Estimates, from a fitted model

For each compound: ML-estimated θ_D [kelvins]; ML-estimated linear thermal expansion coefficient [ppm/K]; ML-estimated modulus of rigidity [gigapascals]
Nb0.8Ni0.25Co0.75Sb | 343 10 68
Pt2TmV (#59) | 250 11 63
La2Re3Si5 | 347 9 82
LaPtAs (#109) | 236 12 39.9
Si3RuO | 526 7.3 87
Mn2GeN | 426 15 70
GePt0.03Au1.05 | 184 16 25.3
I4/mmm EuFe2Ge2 | 292 15 47.0
NbTeF4 | 212 20 13.9
NdBi2FO4 | 295 13 39.9
BaErSb2 | 201 13 26.6
Ti2.9Hf0.1Ga | 414 10 55
KMgAl2F9 | 539 13 46.0
NdYGe3Rh2 | 301 12 47.9
SrCoSi3 | 439 13 58